Machine-learning estimates, not calculations

film of P$\bar{3}$m1 Pr$_{2}$O$_{2}$S(01$\bar{1}$1) on Immm LiC(101)
functional: estimated r2SCAN+rVV10
work of separation: 0.93 J/m²

film of Pm$\bar{3}$m CoAl(100) on P4/nmm ThOS(001)
functional: estimated r2SCAN+rVV10
remark: this method failed a lab check: work of separation
work of separation: 3.13 J/m²

film of I4/mmm Gd$_{2}$BiO$_{2}$(101) on Pnma NiSi(111)
functional: estimated r2SCAN+rVV10
work of separation: 1.68 J/m²

Pm-3n Nb3Au(100) on I4/mmm Rb2CaH4(001)
functional: estimated r2SCAN+rVV10
remark: this method failed a lab check: work of separation
work of separation: 0.87 J/m²

Pm-3m TmIn3(111) on I41/amd NbBO4(100)
functional: estimated r2SCAN+rVV10
remark: this method failed a lab check: work of separation
work of separation: 1.66 J/m²

Fm-3m InTe(111) on I-42d AgGaTe2(101)
functional: estimated r2SCAN+rVV10
remark: this method failed a lab check: work of separation
work of separation: 0.6 J/m²

film of P4/mbm Nb$_{3}$Si$_{2}$(110) on F$\bar{4}$3m BeSe(100)
functional: estimated r2SCAN+rVV10
remark: this method failed a lab check: work of separation
work of separation: 1.76 J/m²

film of I4$_{1}$/amd YSi$_{2}$(001) on P6$_{3}$/mcm Zr$_{5}$Ge$_{3}$(10$\bar{1}$0)
functional: estimated r2SCAN+rVV10
work of separation: 3.26 J/m²

film of P4$_{1}$32 Mo$_{3}$Al$_{2}$C(100) on Fm$\bar{3}$m InTe(100)
functional: estimated r2SCAN+rVV10
work of separation: 1.81 J/m²

Pm-3m Sr3SnO(110) on Pm-3m BaSnO3(110)
functional: estimated r2SCAN+rVV10
remark: this method failed a lab check: work of separation
work of separation: 1.5 J/m²

film of Fddd TiGe$_{2}$(010) on Pnna BiTaO$_{4}$(010)
functional: estimated r2SCAN+rVV10
remark: this method failed a lab check: work of separation
work of separation: 0.55 J/m²

film of Pm$\bar{3}$m AuZn(100) on P4$_{3}$2$_{1}$2 ZnP$_{2}$(001)
functional: estimated r2SCAN+rVV10
remark: this method failed a lab check: work of separation
work of separation: 1.31 J/m²

Ag(001) on BeO(10−10) (wurtzite structure)
functional: estimated r2SCAN+rVV10
remark: this method failed a lab check: a work of adhesion's change between two substrates
work of separation: 0.58 J/m²

film of I$\bar{4}$2m NiSi$_{3}$P$_{4}$(100) on Pnna GeAsSe(001)
functional: estimated r2SCAN+rVV10
work of separation: 0.23 J/m²

R-3m RbLuSe2(0001) on P-3m1 CaCd2Sb2(01-11)
functional: estimated r2SCAN+rVV10
work of separation: 0.24 J/m²

film of Pm$\bar{3}$m YbIn(110) on Pm$\bar{3}$n Nb$_{3}$Te(110)
functional: estimated r2SCAN+rVV10
work of separation: 3.03 J/m²

film of Fd$\bar{3}$m YPt$_{2}$(111) on Pnma SrCaSn(100)
functional: estimated r2SCAN+rVV10
remark: this method failed a lab check: work of separation
work of separation: 1.85 J/m²

film of Pnma NiGe(001) on Pnma Cr$_{3}$C(010)
functional: estimated r2SCAN+rVV10
work of separation: 4.24 J/m²

film of Fd$\bar{3}$m ZrW$_{2}$(110) on R$\bar{3}$c NdAlO$_{3}$(11$\bar{2}$0)
functional: estimated r2SCAN+rVV10
remark: this method failed a lab check: work of separation
work of separation: 2.62 J/m²

film of Pnma Cr$_{3}$C(001) on R3m GeTe(11$\bar{2}$0)
functional: estimated r2SCAN+rVV10
remark: this method failed a lab check: work of separation
work of separation: 2.82 J/m²

film of Fd$\bar{3}$m YNi$_{2}$(111) on I4$_{1}$/amd Mo$_{2}$N(001)
functional: estimated r2SCAN+rVV10
work of separation: 2.99 J/m²

film of I4$_{1}$md NbP(101) on Pm$\bar{3}$m MgPd(110)
functional: estimated r2SCAN+rVV10
work of separation: 2.47 J/m²

Pm-3n V3Si(100) on Pm-3m CuAu3(111)
functional: estimated r2SCAN+rVV10
work of separation: 3.17 J/m²

film of P$\bar{6}$m2 WC(10$\bar{1}$0) on Fm$\bar{3}$m Co$_{2}$MnAl(110)
functional: estimated r2SCAN+rVV10
work of separation: 4.58 J/m²